At the ML-r²SCAN+rVV10 level, a tetragonal Nb4O5(100)/hexagonal CuScO2(11-20) junction (remark: this method failed a lab check) shows a work of separation of 2.45 J/m².

According to ML-r²SCAN+rVV10, a cubic HoTe(100)/trigonal BaSb2O6(10-11) junction, lattice match 2 (remark: this method failed a lab check) has a work of separation of 2.33 J/m².

According to ML-r²SCAN+rVV10, Pbam Ru5Si3(100) on Pbcn Mo2C(010) (remark: this method failed a lab check) has a work of separation of 5.08 J/m².

At the ML-r²SCAN+rVV10 level, a cubic ScN(100)/cubic K2PtCl6(100) junction (remark: this method failed a lab check) shows a work of separation of 0.23 J/m².

According to ML-r²SCAN+rVV10, a rhombohedral RbLuS2(10-11)/cubic MgAl2O4(110) junction (remark: this method failed a lab check) has a work of separation of 0.93 J/m².

At the ML-r²SCAN+rVV10 level, a hexagonal GaN(10-10)/pyrochlore-type La2Zr2O7(110) junction (remark: this method failed a lab check) shows a work of separation of 1.19 J/m².

According to ML-r²SCAN+rVV10, P42/mnm ZnF2(110) on Pnma TiB(210) (remark: this method failed a lab check) has a work of separation of 1.90 J/m².

According to ML-r²SCAN+rVV10, a cubic ZrOS(110)/orthorhombic Sr2Si(100) junction (remark: this method failed a lab check) has a work of separation of 1.24 J/m².

According to ML-r²SCAN+rVV10, a B1 MgO(100)/Mn5Si3-type Y5Si3(10-10) junction, lattice match 2 (remark: this method failed a lab check) has a work of separation of 1.05 J/m².

According to ML-r²SCAN+rVV10, a face-centered cubic Au(111)/columbite-type CaNb2O6(100) junction (remark: this method failed a lab check) has a work of separation of 0.57 J/m².

According to ML-r²SCAN+rVV10, a tetragonal CuAlSe2(110)/tetragonal AgInSe2(101) junction (remark: this method failed a lab check) has a work of separation of 0.49 J/m².

At the ML-r²SCAN+rVV10 level, Fd-3m TiW(111) [bcc (111)] on P-62m Pd2Si(10-10) (remark: this method failed a lab check) shows a work of separation of 4.58 J/m².

At the ML-r²SCAN+rVV10 level, a cubic ScPd3(111)/L12 NbRh3(111) junction (remark: this method failed a lab check) shows a work of separation of 4.52 J/m².

At the ML-r²SCAN+rVV10 level, an anti-ThCr2Si2-type Gd2BiO2(001)/ζ-Fe2N-type W2C(101) junction (remark: this method failed a lab check) shows a work of separation of 3.21 J/m².

At the ML-r²SCAN+rVV10 level, a tetragonal Mo2N(001)/cubic BaF2(110) junction (remark: this method failed a lab check) shows a work of separation of 0.68 J/m².

At the ML-r²SCAN+rVV10 level, a tetragonal LiOH(001)/kesterite-type Cu2ZnSnS4(001) junction (remark: this method failed a lab check) shows a work of separation of 0.55 J/m².